Surrogate-model predictions for real and hypothetical materials

formula  space group  theory  high-frequency relative permittivity
TiP3N6  P2_12_12, #18  ML-DFT-r2SCAN  5.62
Cu4Hf7S16  Pmc2_1, #26  ML-DFT-HSE06  7.62
Sc3MoO7  C2221  ML-r²SCAN+U and HSE06  4.92
La6Ac2O10NF  P2/m  ML-DFT-HSE06  4.07
CrSi15(CN2)8N16  P1  ML-DFT-HSE06  3.37
AsP7Pb4Se21S3  Pnma, #62  ML-r²SCAN and r²SCAN+rVV10  7.37
Cu7MgGe8O24  P2/m  ML-DFT-HSE06  3.15
Sr35MgO36  P3m1, #156  ML-r²SCAN0  3.10